{"compound": "bcc Na (110) contact to orthorhombic Rb₂PtS₂ (011)", "method": "ML-r2SCAN+rVV10 with HSE06 band edges", "remark": "this method failed a lab check", "barrier height Φ_Bn [eV]": 0.5}